Estimated by a model fitted to DFT

Os(0001) on Mo2B(101) (CuAl2 structure) was studied in ML-estimated r2SCAN+rVV10 (remark: this method has passed no lab check, and failed one on pairs that react), where its reversible work per unit area to separate the interface into two free surfaces equals 5.4 J m⁻².
FeNi3(111)/SrMg2As2(0001) was studied in ML-estimated r2SCAN+rVV10 (remark: this method failed a lab check: work of separation), where its work per unit area to separate the interface into two free surfaces equals 1.6 J m⁻².
Within ML-estimated r2SCAN+rVV10, rhombohedral Ga2O3(01-12)/ScNbO4(010) is found to have a work per unit area to separate the interface into two free surfaces of 2 J m⁻².
Within ML-estimated r2SCAN+rVV10, P4/mmm MnPd(001) on Fm-3m Al(100) is found to have a work per unit area to separate the interface into two free surfaces of 4.7 J m⁻².